Calculated results with some random noise added

Calculations on a Ca–Y defect pair (Ca_Al–Y_Al) in corundum (alumina) with approximate HSE yield a binding energy (positive if they attract) (Ca_Al(+1) + Y_Al(0) → Ca_Al–Y_Al(+1)) of -0.02 eV.
Calculations on K_i diffusion in monoclinic zirconia (charge state +1) with approximate r²SCAN yield a migration barrier (along [0 1 0]) of 2.14 eV.
Calculations on a N–Te defect pair (N_P–Te_P) in zinc-blende gallium phosphide [F-43m] with approximate HSE yield a binding energy (positive if they attract) (Fermi level at mid-gap) of 0.26 eV.
Calculations on Ga on Si's site next to Ga on Si's site in 4H-SiC [P63mc] with approximate HSE yield a binding energy (positive if they attract) (Ga_Si(0) + Ga_Si(0) → Ga_Si–Ga_Si(0)) of 0.44 eV.